# Neural-network predictions for known or invented materials (not first-principles results)

RbScO2 (space group P212121), (1 1 0) surface | ML-r²SCAN | specific surface energy 0.85 J/m2